Neural-network predictions:

compound  space group  functional  remark  highest zone-center phonon frequency [cm-1]
Cu<sub>2</sub>GeHgSe<sub>3</sub>Te  No. 8  ML-r2SCAN  without LO-TO splitting  254
As<sub>4</sub>InN<sub>7</sub>  No. 31  ML-r2SCAN  without LO-TO splitting  1056
AgVO<sub>3</sub> (silver vanadium trioxide)  No. 33  ML-r2SCAN  without LO-TO splitting  934
N<sub>6</sub>ORu<sub>2</sub>Sr<sub>6</sub>  No. 146  ML-r2SCAN  without LO-TO splitting  755
LiYMgWN4  Pc  ML-r2SCAN  without LO-TO splitting  907
Rb3AsTeS3  Pnma  ML-r2SCAN  without LO-TO splitting  415
BiLi<sub>3</sub>Nb<sub>2</sub>O<sub>12</sub>Ti<sub>2</sub>  No. 2  ML-HSE06  without LO-TO splitting  887
AuBiS<sub>2</sub>  No. 62  ML-r2SCAN+rVV10  without LO-TO splitting  365
Sr18CaTi8O36  C2/m  ML-r2SCAN  without LO-TO splitting  797
Ra(BF4)2  C2/m  ML-r2SCAN  without LO-TO splitting  1130
Li<sub>2</sub>N<sub>5</sub>Ti<sub>2</sub>V  No. 14  ML-r2SCAN  without LO-TO splitting  811
SbSrZn  No. 194  ML-r2SCAN+rVV10  without LO-TO splitting  187
CdRhTe<sub>4</sub>Ti  No. 8  ML-r2SCAN  without LO-TO splitting  239
K3(CO3)F  R-3c  ML-r2SCAN  without LO-TO splitting  1395
Ag<sub>2</sub>AuCa<sub>2</sub>  No. 12  ML-r2SCAN  without LO-TO splitting  186
TlTiO(PO4)  C2/m  ML-r2SCAN+U  without LO-TO splitting  1130